A fitted model's guesses for known or invented materials:

We ran ML-r2SCAN+rVV10 on the Ru (112̄0)/1L MoS₂ contact and found that its ideal work of separation (unrelaxed) is 2.33 J/m2. We ran ML-r2SCAN with HSE06 band edges on W on Cl's site in RbNbOCl4 (space group Pm) (remark: further charges may be stable) and found that its trap level E_t − E_v (-1/0) is 3.38 eV. When Cu1 Ge2 Nb3 O24 Re6 (space group R3, rhombohedral) is calculated with ML-r2SCAN, the electron effective mass is 6.7 m0. When the (010) surface plane of Mn1 Sr6 (space group Pnma, orthorhombic) is calculated with ML-RPBE, the E_ads of CH₃ (RPBE) is 0.35 eV. We ran ML-r2SCAN+U on Mg32PtV7O40 (space group P2/m) and found that its predicted E_gap is 0.90 eV. We ran ML-r2SCAN on amorphous Fe oxide (remark: a learned potential made the glass) and found that its static relative permittivity is 15.5. When the (110) surface plane of Nb1 Pr1 Se1 (space group P4̄n2, tetragonal) is calculated with ML-r2SCAN+D4, the work function Φ is 3.07 eV. When the neutral V_{O} defect in Sr-hardystonite (Sr₂ZnSi₂O₇) (O-rich) is calculated with ML-r2SCAN, the ΔE_f is 5.41 eV. We ran ML-r2SCAN on Ca3 Cu6 Si2 (space group Im3̄m, cubic) and found that its formation energy is -0.25 eV per atom. We ran ML-r2SCAN on Ir3 Ni1 (space group P4/mmm, tetragonal) (remark: without LO-TO splitting) and found that its highest optical phonon frequency at Γ is 226 cm^-1. When a neutral O vacancy in Ba4ZnNb3O12 (space group Im-3m) (O-rich) is calculated with ML-r2SCAN, the ΔE_f is 5.76 eV. When C8 Ca4 Fe1 O24 Zn3 (space group P1, triclinic) is calculated with ML-r2SCAN+U, the electron effective mass is 5.1 m0. We ran ML-r2SCAN on Lu6Ir7Al16 (space group Fm-3m) and found that its incompressibility is 145 GPa. When Ca1 Cu4 Ir4 Pd4 (space group P2/c, monoclinic) is calculated with ML-r2SCAN, the plasma frequency is 3.36 eV. We ran ML-r2SCAN on Ba1 H4 N2 (space group I4₁/amd, tetragonal) and found that its effective hole mass is 1.91 m0. When Ag1 F3 Ni1 (space group Pnma, orthorhombic) is calculated with ML-r2SCAN+U and HSE06, the high-frequency relative permittivity is 2.79.